| compound | space group | case | functional | E_f [eV] |
|---|---|---|---|---|
| La6Mg23Ge | Fm-3m | neutral Ge vacancy, Ge-rich | ML-r2SCAN | 2.61 |
| LaNi2Ge2 | I4/mmm | neutral La vacancy, La-rich | ML-r2SCAN | 4.68 |
| ThOBr₂ | Fdd2 | neutral thorium-site vacancy (V_{Th}), Th-rich growth conditions | ML-r²SCAN+rVV10 | 14.38 |
| vanadium selenide (V₃Se₄) | C2/m | neutral vanadium-site vacancy (v_{V}), V-rich growth conditions | ML-r2SCAN | 2.05 |
| sodium gallium hydride (NaGaH₄) | I4₁/amd | neutral sodium-site vacancy (V_{Na}), Na-rich growth conditions | ML-r2SCAN | 3.97 |
| silver gallium oxide (AgGaO₂) | P6₃/mmc | neutral gallium-site vacancy (V_{Ga}), Ga-rich growth conditions | ML-r2SCAN | 8.48 |
| Y4HfN5 | I4 | neutral N vacancy, N-rich | ML-r2SCAN | 4.33 |
| Y₄RuIn₂ intermetallic | C2/m | neutral ruthenium-site vacancy (V_{Ru}), Ru-rich growth conditions | ML-r2SCAN | 1.32 |
| GdHoO3 | P63cm | neutral Ho vacancy, Ho-rich | ML-r2SCAN | 14.16 |
| LuMgAsSe | Pnma | neutral selenium-site vacancy (V_{Se}), Se-rich growth conditions | ML-r²SCAN+rVV10 | 4.77 |
| Sc₆RhCu₂ intermetallic | Immm | neutral scandium-site vacancy (V_{Sc}), Sc-rich growth conditions | ML-r2SCAN | 1.84 |
| sodium copper fluoride (NaCuF₃) | P-1 | neutral sodium-site vacancy (V_{Na}), Na-rich growth conditions | ML-r2SCAN | 4.63 |